ML-r2SCAN+rVV10 gives Mg2InPSe2 (space group P3m1, #156) a predicted Eg of 1.73 eV.

ML-r2SCAN+rVV10 predicts that amorphous TeO2-B2O3-BaO (26 mol% BaO and 13 mol% B2O3, balance TeO2) (remark: a learned potential made the glass) has an E_form of -1.86 eV per atom.

ML-DFT (r2SCAN) predicts that Sn6GeWS8 (space group P63mc) has an electron effective mass of 0.90 mₑ.

ML-r2SCAN+rVV10 gives Te7H14C2S7O8 (space group Pc, #7) a predicted Eg of 1.62 eV.

ML-DFT (r2SCAN) predicts that TiAl on AlN(10-10) has a specific interface energy γi of 1.90 J m⁻².

ML-hybrid DFT (HSE06) gives the (101) surface of SrCaMo2Se8 (space group I-4m2) (from the bulk band edges) an ionization potential of 5.68 eV.

ML-hybrid DFT (HSE06) predicts that a (310) slab of Gd2(TeO3)2(TeO4) (space group C2/c, #15) (from the bulk band edges) has an ionization potential of 7.20 eV.

ML-DFT (r2SCAN) predicts that Ti3Cu/amorphous HfO2, interfacial oxygen 2 nm⁻² (remark: a learned potential made the glass; this method failed a lab check) has an effective gate work function φm,eff of 3.64 eV.

ML-r2SCAN+rVV10 gives Pm-3m SrZrO3(110) grown on C2/c Bi2Se3O10(110) (remark: this method failed a lab check) an interfacial work of separation of 0.99 J m⁻².

ML-DFT (r2SCAN) gives amorphous W64Si26Ti10 (remark: a learned potential made the glass) a mass per unit volume of 14.13 g cm⁻³.

ML-hybrid DFT (HSE06) gives Cd2LuAg5S6 (space group P-1, #2) a predicted Eg of 1.71 eV.

ML-r2SCAN+rVV10 predicts that a (001) slab of LiSiNbO5 (space group Pnma, #62) has an ionization potential of 7.13 eV.

ML-hybrid DFT (HSE06) gives a vacancy on the holmium sublattice in SrHo2S4 (space group Pnma, #62) (remark: further charges may be stable; 4f levels left out) a charge-state transition level (0/−1) referenced to the VBM of 0.86 eV.

ML-r2SCAN+rVV10 gives the Ru(0001)–Mo2B(101) interface (remark: this method failed a lab check) an interfacial work of separation of 5.21 J m⁻².

ML-r2SCAN+rVV10 gives amorphous Bi2O3-SiO2 (34.2 mol% Bi2O3, balance SiO2) (remark: a learned potential made the glass) an E_form of -2.21 eV per atom.

ML-HSE06+D3 predicts that Ag2MgSnO4 (space group I-4, #82) has a heat of formation of -1.28 eV per atom.

ML-r2SCAN with hybrid band edges predicts that amorphous Sc0.6Tb0.4O1.5/GaN (remark: a learned potential made the glass; this method failed a lab check; 4f levels left out) has a conduction band offset (CBO, Sc0.6Tb0.4O1.5 minus GaN) of 1.56 eV.

ML-DFT (r2SCAN) gives GaSb(001) with an AuSb2 overlayer a specific interface energy γi of 0.57 J m⁻².

ML-r2SCAN+rVV10 predicts that Fm-3m Ar(111) grown on P-3m1 PtSe2(0001) (remark: this method failed a lab check) has an interfacial work of separation of 0.17 J m⁻².

ML-r2SCAN+rVV10 predicts that a (001) slab of Sr4As2O (space group I4/mmm, #139) (from the bulk band edges) has an ionization potential of 3.54 eV.

ML-DFT (r2SCAN) predicts that Ti2Cu3Si5 (space group Ibam, #72) has a G-modulus of 67 GPa.

ML-DD-r2SCANH with spin-orbit coupling predicts that (C4H4N2)(C2Br2) (space group P-1, #2) has a predicted Eg of 5.14 eV.

ML-DFT (r2SCAN) predicts that In3Pt3BBi2 (space group P-62m, #189) has a heat of formation of -0.24 eV per atom.

an ML model of a learned potential predicts that amorphous As13Ge26Se61 has a density (d) of 4.10 g cm⁻³.

ML-r2SCAN+rVV10 with HSE06 band edges gives the P4/nmm PrSF(001)/Pm-3m PbTiO3(100) interface (remark: 4f levels left out) a VBO (PrSF − PbTiO3) of -0.49 eV.

ML-DFT (r2SCAN) predicts that LiCr(TeO3)2 (space group P21, #4) has a static k value of 10.4.

ML-DFT (r2SCAN) gives GeNbO4 (space group R-3m, #166) a G-modulus of 63 GPa.

ML-DFT (r2SCAN) gives an amorphous SiO2/HfO2 stack with an oxide layer whose cations are 50% molybdenum and 50% phosphorus (remark: a learned potential made the glass; this method failed a lab check; the HfO2 is largely crystalline) a Vt shift of -0.358 V.

ML-r2SCAN+rVV10 with HSE06 band edges gives Nb on Hf's site in Hf3Zr3Ti2S16 (space group Cm) (remark: further charges may be stable) a charge-state transition level (+1/0) referenced to the VBM of 0.97 eV.

ML-DFT (r2SCAN) gives TaNiIn (space group F-43m, #216) an electron effective mass of 0.42 mₑ.

ML-r2SCAN+rVV10 gives the Ta(110)/1L-MoS2 contact an unrelaxed work of separation W_sep of 2.43 J m⁻².

ML-DFT (r2SCAN) gives a neutral Si vacancy in ZrSi2 (space group Cmcm) (Si-rich) a ΔEf of 1.03 eV.